Every entry in this file is a machine-learned estimate of what the listed functional would return, not a calculated or measured result. Some random noise has been added.

The short answer is that the ML-estimated DFT (r2SCAN) segregation energy (best interface site versus semiconductor bulk, negative values favour pile-up) for the Mn_i defect in the interfacial region of ZrC/SiGe(001) (remark: an idealized interface) is -2.7 eV.
Note that the ML-estimated hybrid DFT (HSE06) Eb for neutral pair from neutral constituents (isolated defects minus complex) for Bi on In's site next to interstitial Ni in bixbyite In2O3 (Ia-3) is 1.0 eV.
For the binding energy Eb (neutral defects, energy cost of separating the pair) of a chromium–sodium defect pair (Cr_i–Na_Ga) in gallium nitride, ML-estimated hybrid DFT (HSE06) yields 5.0 eV.
Our ML-estimated hybrid DFT (HSE06) estimate of the binding energy (positive if bound) for neutral defects for a vanadium interstitial defect complexed with a C interstitial defect in Ge (germanium) is 2.55 eV.
Our ML-estimated DFT (r2SCAN) estimate of the segregation energy (negative when the best interface site is more stable than a site inside the semiconductor) for a single boron interstitial at an interface site in the EuSi2 (ThSi2 type)/Ge(110) stack (remark: an idealized interface) is about -3.37 eV.
The ML-estimated r²SCAN+rVV10 functional places the relaxed separation work for a layer of Mo(110) on a substrate of C-terminated W2C(110) with 3.8 oxygen atoms per square nanometre sandwiched between them (remark: this method has passed no lab check, and failed one on pairs that react) at 2.70 J m-2.
Turning to the Sn(100)/α-cristobalite-type SiO2(111) interface after the addition of 1/3 ML of chlorine (remark: not checked against measurements), the ML-estimated DFT (r2SCAN) relaxed separation energy per unit area amounts to 0.1 J m-2.
For substitutional tellurium on the Si site where Zr2Cu (relaxed from COD 1524981) meets Si(111) (remark: an idealized interface), the solute segregation energy (energy with the dopant at its preferred interface site less that with it in the semiconductor) expected from ML-estimated DFT (r2SCAN) is -1.7 eV.
Going by ML-estimated DFT (r2SCAN), the relaxed separation work for YB2(10-11) covered first with a sheet density of 7.6e14 hydrogen atoms per cm² and then with Be(0001) (remark: not checked against measurements) should be 0.80 J m-2.
For a system consisting of interstitial chromium at the interface of Si(110) with an overlayer of Hf (remark: an idealized interface), the ML-estimated DFT (r2SCAN) bulk-to-interface transfer energy (dopant energy at the best interface site minus that in the semiconductor) is -2.3 eV.
In the case of As on N's site next to Sb on N's site in wurtzite GaN (P63mc), the E_b (neutral defects, > 0 is attractive) from ML-estimated hybrid DFT (HSE06) is about 0.3 eV.
The table lists the ML-estimated DFT (r2SCAN) interface segregation energy (lowest-energy interface site minus semiconductor bulk site) for a single fluorine interstitial at the interface of PtAl2 on Si(110) (remark: an idealized interface) as about -1.7 eV.
